Wherever a method is named below, the value is a machine-learned estimate of what it would give, not a calculation or measurement. Some random noise has been added.

Based on ML-estimated HSE06, the pair binding energy (energy cost of separating the pair) for neutral defects for a defect pair of an interstitial B atom and an interstitial Au atom in α-Ge is estimated at 1.3 eV.
Turning to the Auᵢ–Sc_Si complex in elemental silicon-I, the ML-estimated HSE06 E_bind for neutral pair from neutral constituents (positive if bound) amounts to 2.79 eV.
In this work, the binding energy (positive if they attract) (between neutral defects) for Cl_i–Zr_i in Si (elemental silicon) at the ML-estimated HSE06 level is about 0.8 eV.
In the case of the Cu$_{\mathrm{Si}}$-Cd$_{\mathrm{Si}}$ associate in zinc-blende SiGe (ordered alloy structure), the binding energy of the complex (positive = bound) for neutral defects from ML-estimated HSE06 is about 0.76 eV.
For reference, the ML-estimated HSE06 vacancy-dopant cluster binding energy (amount by which the neutral cluster lies below all its isolated neutral parts) for a dopant-vacancy complex of composition SIn3V in Ge is 5.1 eV.
The ML-estimated HSE06 number for the binding energy (positive if they attract) (between neutral defects) of In on Si's site next to N on Si's site in zinc-blende SiGe (F-43m, an ordered alloy) is 1.6 eV.
For iron at a substitutional site complexed with arsenic at a substitutional site (Fe(Si)–As(Si)) in diamond cubic Si (Fd-3m, #227), the binding energy (positive if they attract) (between neutral defects) at the ML-estimated HSE06 level of theory is 1.4 eV.
